According to ML-r2SCAN, BaOsSi [P4/nmm] has a ρ(300 K) of 50 μΩ-cm.

According to ML-r2SCAN, the a-HfSiO4–Zn3Ca interface, with 7 interfacial O atoms per nm² (remark: a learned potential made the glass; this method failed a lab check) has an effective work function of 3.97 eV.